ML estimates for possibly hypothetical materials (not first-principles results)

| Crystal | Space group | Case | Theory | E_vac − E_VBM [eV] |
|---|---|---|---|---|
| (100)-oriented Ca2TaN3 surface | P21/m | from the bulk band edges | ML-DFT-r2SCAN | 2.63 |
| BaV2O5 | Pmmn | (001) surface, from the bulk band edges | ML-r2SCAN+U | 4.06 |
| (110)-oriented SnGeSe2 surface | Pmc21 | from the bulk band edges | ML-DFT-HSE06 | 5.11 |
| Ca2O3 | R-3 | (10-11) surface, from the bulk band edges | ML-DFT-HSE06 | 5.05 |
| (11-1)-oriented Na2MgSnS4 surface | C2 | from the bulk band edges | ML-DFT-HSE06 | 6.17 |
| (112)-oriented KLiMgS2 surface | I-4m2 | from the bulk band edges | ML-DFT-HSE06 | 5.70 |
| RbSrB3O6 | Cm | (010) surface, from the bulk band edges | ML-DFT-r2SCAN | 6.14 |
| KCdP | P4/nmm | (103) surface, from the bulk band edges | ML-DFT-HSE06 | 3.39 |
| (01-15)-oriented BaCa2Ce2ThAs6 surface | R-3m | from the bulk band edges | ML-DFT-HSE06 | 4.20 |
| Cu2BAlO4 | P-3m1 | (11-20) surface, from the bulk band edges | ML-DFT-HSE06 | 5.47 |
| (210)-oriented Sn2ClF3 surface | P213 | from the bulk band edges | ML-DFT-HSE06 | 6.72 |
| (10-1)-oriented copper(II) oxide surface | P21/c | from the bulk band edges | ML-DFT-HSE06 | 6.37 |
| (010)-oriented TiZn2CrO7 surface | Pm | from the bulk band edges | ML-DFT-r2SCAN | 7.11 |
| (101)-oriented Be5Te3Se2 surface | C2 | from the bulk band edges | ML-DFT-r2SCAN | 5.62 |
| (100)-oriented MgCdZn2Se4 surface | I-4 | from the bulk band edges | ML-DFT-r2SCAN | 6.39 |
| (010)-oriented BaAs2P surface | C2 | from the bulk band edges | ML-DFT-HSE06 | 3.88 |